ML estimates for real and hypothetical materials

## Ba0.5Ca0.5SnO3/LaScO3 on SrTiO3(001)
an ML model of a dielectric-dependent hybrid+SOC results
remark: this method failed a lab check
barrier height for electrons going from Ba₀.₅Ca₀.₅SnO₃ to LaScO₃: 2.7 eV

## PbSn0.5Ti0.5O3/NaTa0.5Sb0.5O3 on KTa0.75Nb0.25O3(001)
an ML model of a dielectric-dependent hybrid+SOC results
remark: this method failed a lab check
barrier height for electrons going from PbSn₀.₅Ti₀.₅O₃ to NaTa₀.₅Sb₀.₅O₃: 0.4 eV